crystal, method, Schottky barrier Φn [eV]
Rh(111) on La2SiO5(100) (X1 oxyorthosilicate structure), ML-r²SCAN+rVV10 with HSE06 band edges, 3.17
Pt(111) on top of BiOCl(001), ML-r²SCAN+rVV10 with HSE06 band edges, 0.59